amorphous Si75Al25 oxynitride with 8% N was studied in ML-r2SCAN with HSE06's shift (remark: a learned potential made the glass; this method failed a lab check), where its estimated Tauc gap equals 6.36 eV.

Within ML-DFT (r2SCAN), Mn5Co5In2 (space group Amm2) is found to have a shear modulus of 65 GPa.

the Cu (001)/MgAl2O4 (001) interface was studied in ML-r2SCAN+rVV10 with HSE06 band edges, where its electron barrier equals 3.08 eV.

Gd2AgBi2Pt2Pb2 (space group P-3) was studied in ML-r2SCAN+rVV10, where its estimated band gap equals 0.00 eV.

Nb2 Pt1 V3 (space group No. 194) was studied in ML-DFT (r2SCAN), where its shear modulus equals 88 GPa.

Cu2 Fe3 (space group No. 166) was studied in ML-r2SCAN, quasi-harmonic to first order, where its mean linear thermal expansion at 300 K by r2SCAN equals 13.9 10⁻⁶/K.

a Sn (100) contact to 1L BiOBr was studied in ML-r2SCAN+rVV10, where its unrelaxed work of separation equals 0.28 J/m².

a (001)-oriented Cu1 Hf2 N1 surface (space group No. 63) was studied in ML-DFT (r2SCAN), where its adsorption energy of Cl by r2SCAN equals -2.78 eV.

Within ML-DFT (r2SCAN), Al14 Ba3 Mn2 Ti1 (space group No. 44) is found to have a resistivity at 300 K of 71 μΩ cm.

Within ML-DFT (r2SCAN), the Ca impurity in Ni at T = 500 K is found to have a free energy of segregation to grain boundaries of -1.63 eV.

Within ML-r2SCAN+rVV10, Cl12 Cs1 Cu2 Fr3 Sc2 (space group No. 14) is found to have an estimated band gap of 2.17 eV.

Within ML-r2SCAN with HSE06 band edges, a silver vacancy (VAg) in Ag1 As1 Mg1 O4 (space group No. 82) (remark: further charges may be stable) is found to have a transition level above valence band (0/-1) of 1.62 eV.